Compound  Symmetry  Theory  T_vis of a 10 nm film [%]
Y6Rh2C  Fm-3m  ML-r2SCAN meta-GGA  26.2